Learned estimates of DFT results (not calculations):

ML-r²SCAN predicts that Pd3Y on amorphous HfO2 (remark: a learned potential made the glass) has a work of separation W_sep without relaxation of 2.36 J m-2.

ML-r²SCAN predicts that Rh3Ru on amorphous ZrO2 (remark: a learned potential made the glass) has a work of separation W_sep without relaxation of 1.82 J m-2.

ML-r²SCAN predicts that ScTi on amorphous HfSiO4 with 7 O/nm² between them (remark: a learned potential made the glass) has a work of separation W_sep without relaxation of 2.39 J m-2.

ML-r²SCAN predicts that Ba3Hf on amorphous ZrO2 (remark: a learned potential made the glass) has a work of separation W_sep without relaxation of 3.09 J m-2.

ML-r²SCAN predicts that a-ZrO2 with a crystalline ScTa metal gate, with 2 O/nm² at the interface (remark: a learned potential made the glass) has a work of separation W_sep without relaxation of 4.66 J m-2.

ML-r²SCAN predicts that a-HfO2 with a Pd metal gate (remark: a learned potential made the glass) has a work of separation W_sep without relaxation of 1.27 J m-2.

ML-r²SCAN predicts that CaIr on amorphous HfSiO4 with 4.5 O/nm² between them (remark: a learned potential made the glass) has a work of separation W_sep without relaxation of 2.11 J m-2.

ML-r²SCAN predicts that Ni3Ta on amorphous HfO2 (remark: a learned potential made the glass) has a work of separation W_sep without relaxation of 2.39 J m-2.

ML-r²SCAN predicts that a-HfO2 with a crystalline TiYC2 metal gate (remark: a learned potential made the glass) has a work of separation W_sep without relaxation of 3.53 J m-2.

ML-r²SCAN gives a-Al2O3 with a largely disordered Ba3Nb metal gate (remark: a learned potential made the glass) a work of separation W_sep without relaxation of 2.90 J m-2.

ML-r²SCAN gives a-SiO2 with a Cr3In metal gate (remark: a learned potential made the glass) a work of separation W_sep without relaxation of 0.22 J m-2.

ML-r²SCAN predicts that a-HfO2 with a HfTi metal gate, with 2 O/nm² at the interface (remark: a learned potential made the glass) has a work of separation W_sep without relaxation of 4.01 J m-2.